Machine-learning estimates for known or invented materials (not simulated directly):

When a (11-2)-oriented surface of Mn4AgTe8S [Cm] is calculated with ML-DFT (r2SCAN), the specific surface energy is 0.27 J m⁻².